Surrogate-model predictions

crystal & case & theory & remark & result \\
\hline
4H-SiC & substitutional germanium on the silicon sublattice beside a chromium atom occupying a carbon site & ML-predicted HSE06 & shallow levels aren't counted & ε(0/-1) above the valence band maximum 2.88 eV \\
m-HfO2 & nearest-neighbour configuration of the Li_i defect and substitutional Si on the Hf site & ML-HSE06 & - & binding energy at E_F = mid-gap 0.9 eV \\